Surrogate-model predictions

[surrogate r2SCAN+rVV10] cubic GaN(110)/cubic La2Hf2O7(110) stack: work of interfacial separation = 0.81 J/m2
[surrogate r2SCAN+rVV10] cubic Li2S(110)/monoclinic BiScO3(010) stack: work of interfacial separation = 1.1 J/m2
[surrogate r2SCAN+rVV10] TaN(11-20) [P-62m]/tetragonal LaOF(001) stack (remark: this method failed a lab check: work of separation): work of interfacial separation = 1.01 J/m2
[surrogate r2SCAN+rVV10] P-6m2 MoP(0001) on Fm-3m Ag(111): work of interfacial separation = 2.96 J/m2
[surrogate r2SCAN+rVV10] monoclinic Nb2Se(100)/trigonal PbSb2O6(11-20) stack (remark: this method failed a lab check: work of separation): work of interfacial separation = 2.26 J/m2
[surrogate r2SCAN+rVV10] orthorhombic CuTe(001)/cubic SrTiO3(110) stack (remark: this method failed a lab check: work of separation): work of interfacial separation = 0.32 J/m2
[surrogate r2SCAN+rVV10] cubic HfN(100)/tetragonal MoO2(001) stack: work of interfacial separation = 3.01 J/m2
[surrogate r2SCAN+rVV10] orthorhombic PdSi(101)/cubic FeNi3(111) stack: work of interfacial separation = 3.54 J/m2
[surrogate r2SCAN+rVV10] cubic BaF2(110)/monoclinic ZrSe3(001) stack: work of interfacial separation = 0.25 J/m2
[surrogate r2SCAN+rVV10] Fd-3m C(110) on Fm-3m RbBr(110): work of interfacial separation = 0.42 J/m2
[surrogate r2SCAN+rVV10] orthorhombic YSi(001)/hexagonal Zr2InN(0001) stack: work of interfacial separation = 2.77 J/m2
[surrogate r2SCAN+rVV10] Fm-3m Fe3Si(100) on Fm-3m TaN(100): work of interfacial separation = 3.27 J/m2
[surrogate r2SCAN+rVV10] hexagonal Ti2GaC(0001)/tetragonal Zr2Si(101) stack: work of interfacial separation = 3.53 J/m2
[surrogate r2SCAN+rVV10] cubic VTc(110)/cubic Li2Se(110) stack (remark: this method failed a lab check: work of separation): work of interfacial separation = 1.56 J/m2
[surrogate r2SCAN+rVV10] Im-3m Ta(110) on P2/c GdTaO4(001) (remark: this method failed a lab check: work of separation): work of interfacial separation = 1.96 J/m2
[surrogate r2SCAN+rVV10] cubic RuAl(100)/orthorhombic PtO2(010) stack (remark: this method failed a lab check: work of separation): work of interfacial separation = 4.14 J/m2
[surrogate r2SCAN+rVV10] orthorhombic Cr3C(001)/tetragonal In(001) stack: work of interfacial separation = 2.99 J/m2
[surrogate r2SCAN+rVV10] tetragonal Zr2Si(101)/tetragonal AgGaSe2(110) stack (remark: this method failed a lab check: work of separation): work of interfacial separation = 2.08 J/m2
[surrogate r2SCAN+rVV10] cubic PtSn2(110)/tetragonal ZnGeAs2(110) stack (remark: this method failed a lab check: work of separation): work of interfacial separation = 0.95 J/m2
[surrogate r2SCAN+rVV10] cubic TiTc(100)/cubic NaCl(100) stack (remark: this method failed a lab check: work of separation): work of interfacial separation = 0.46 J/m2
[surrogate r2SCAN+rVV10] cubic LaPt2(111)/tetragonal BiOI(001) stack (remark: this method failed a lab check: work of separation): work of interfacial separation = 0.96 J/m2
[surrogate r2SCAN+rVV10] hexagonal Tm(0001)/rhombohedral RbPrSe2(10-14) stack (remark: this method failed a lab check: work of separation): work of interfacial separation = 1.16 J/m2
[surrogate r2SCAN+rVV10] Al3Sc(111)/PdCoO2(01−12) (delafossite type) (remark: this method has passed no lab check, and failed one on pairs that react): work of separation (WoS) = 2.98 J/m2
[surrogate r2SCAN+rVV10] cubic GaAs(110)/orthorhombic Bi2S3(100) stack: work of interfacial separation = 0.44 J/m2